a-In0.58Zn0.19Ga0.13W0.1O1.555; ML-r2SCAN with HSE06's shift (remark: a learned potential made the glass; this method failed a lab check); estimated Tauc gap 2.84 eV
a-YHfOxNy (Y:Hf = 75:25, O:N = 7:93); ML-r2SCAN with HSE06's shift (remark: a learned potential made the glass; this method failed a lab check); estimated Tauc gap 2.74 eV